Rough figures, taken from calculations and perturbed at random.

The value we adopt for the approximate r2SCAN ideal work of separation with unrelaxed surfaces of the largely disordered Ba/a-Al<sub>2</sub>O<sub>3</sub> interface, interfacial oxygen 4.5 nm⁻² (remark: a learned potential made the glass) is 2.93 J m⁻².
This section concerns an Ag (100) contact to monolayer Bi<sub>2</sub>Se<sub>3</sub>, whose work of separation without relaxation in approximate r2SCAN+rVV10 is about 0.22 J m⁻².
The approximate r2SCAN+rVV10 number for the work of separation without relaxation of a TiSe<sub>2</sub> contact to monolayer ZrS<sub>3</sub> is 0.9 J m⁻².
We consider a Mo (100) contact to monolayer phosphorene (remark: the sheet didn't stay whole), for which the approximate r2SCAN+rVV10 work of separation without relaxation is 7.4 J m⁻².
Next is the crystalline TaWN<sub>2</sub>/a-HfSiO<sub>4</sub> interface, interfacial oxygen 4.5 nm⁻² (remark: a learned potential made the glass), where approximate r2SCAN puts the ideal work of separation with unrelaxed surfaces at about 2.7 J m⁻².
Within approximate r2SCAN+rVV10, the work of separation without relaxation for monolayer SnS2 on 1T-TaSe2 comes to 0.35 J m⁻².
The approximate r2SCAN+rVV10 number for the work of separation without relaxation of an Os (0001) contact to monolayer PtSe<sub>2</sub> is 1.22 J m⁻².
Property: ideal work of separation with unrelaxed surfaces; system: crystalline NbTaN2 on amorphous ZrO2 with 4.5 O/nm² between them (remark: a learned potential made the glass); approximate r2SCAN value: 4.66 J m⁻².
The approximate r2SCAN functional places the ideal work of separation with unrelaxed surfaces for the Zr<sub>3</sub>Pd/a-HfO<sub>2</sub> interface (remark: a learned potential made the glass) at about 3.4 J m⁻².
Note on the largely disordered Ni<sub>3</sub>Hf/a-ZrO<sub>2</sub> interface, interfacial oxygen 2 nm⁻² (remark: a learned potential made the glass): ideal work of separation with unrelaxed surfaces with approximate r2SCAN is 4.35 J m⁻².
The ideal work of separation with unrelaxed surfaces that approximate r2SCAN assigns to the Ru<sub>3</sub>Zr/a-ZrO<sub>2</sub> interface (remark: a learned potential made the glass) is 3.2 J m⁻².
For the crystalline Hf<sub>3</sub>ZrC<sub>4</sub>/a-Al<sub>2</sub>O<sub>3</sub> interface, interfacial oxygen 2 nm⁻² (remark: a learned potential made the glass), the ideal work of separation with unrelaxed surfaces at the approximate r2SCAN level of theory is 2.4 J m⁻².
For the largely disordered Ti<sub>3</sub>La/a-ZrO<sub>2</sub> interface (remark: a learned potential made the glass), the ideal work of separation with unrelaxed surfaces at the approximate r2SCAN level of theory is 4.5 J m⁻².
